a-Zr-Ti-O (cation ratio Zr:Ti = 58:42) by ML-r2SCAN+rVV10 (remark: a learned potential made the glass) -> elastic modulus (E) 134 GPa